Estimated by a model fitted to DFT

compound & method & work of separation [J/m2] \\
\hline
orthorhombic BaCl$_{2}$(100)/cubic NaF(100) junction & ML-predicted r2SCAN+rVV10 & 0.2 \\
A15 Cr$_{3}$Si(100)/face-centered cubic Ag(100) junction & ML-predicted r2SCAN+rVV10 & 2.56 \\